Machine-learning estimates, not calculations

| compound | theory | remark | W_sep [J/m²] |
|---|---|---|---|
| CrB-type TaB(001) covered by cubic LaSe(100) | surrogate r2SCAN+rVV10 | - | 2.6 |
| trigonal Tm2O2S(0001) covered by orthorhombic Au2O3(100) | surrogate r2SCAN+rVV10 | - | 1.51 |
| cubic HoTe(100) covered by hcp Os(10-11) | surrogate r2SCAN+rVV10 | - | 2.7 |
| I-42m V3S(100) on Fm-3m Pb(110) | surrogate r2SCAN+rVV10 | - | 1.89 |
| tetragonal BaSrTi2O6(100) [perovskite (110)] covered by α-ZnAl2S4(110) | surrogate r2SCAN+rVV10 | - | 0.68 |
| cubic Co2MnGa(110) covered by orthorhombic Ir2Si(100) | surrogate r2SCAN+rVV10 | - | 4.13 |
| cubic C(110) covered by monoclinic Hf2Te(100) | surrogate r2SCAN+rVV10 | this method failed a lab check: work of separation | 3.21 |
| MAX-phase V2GaC(0001) covered by tetragonal Hf5Te4(100) | surrogate r2SCAN+rVV10 | - | 2.1 |